{"formula": "Lu2Ag2Ga", "sg": "P4/mbm, #127", "xc": "ML-r²SCAN", "energy of formation [eV/atom]": -0.4}
{"formula": "Mn4CdIn2As6O18", "sg": "I41md, #109", "xc": "ML-r2SCAN+U", "energy of formation [eV/atom]": -1.7}
{"formula": "Sc7Mg2Co2", "sg": "Imm2, #44", "xc": "ML-r²SCAN", "energy of formation [eV/atom]": -0.1}
{"formula": "Cd3Te2S", "sg": "Imm2, #44", "xc": "ML-r2SCAN+rVV10", "energy of formation [eV/atom]": -0.6}
{"formula": "SnTa2O6", "sg": "P2/c", "xc": "ML-r²SCAN", "energy of formation [eV/atom]": -2.7}
{"formula": "BaPbTi2O6", "sg": "P4mm, #99", "xc": "ML-HSE06", "energy of formation [eV/atom]": -2.8}
{"formula": "TiGe17S36", "sg": "P2/m, #10", "xc": "ML-HSE06+D3", "energy of formation [eV/atom]": -0.4}
{"formula": "Zr4O11H6", "sg": "C2, #5", "xc": "ML-r²SCAN", "energy of formation [eV/atom]": -2.5}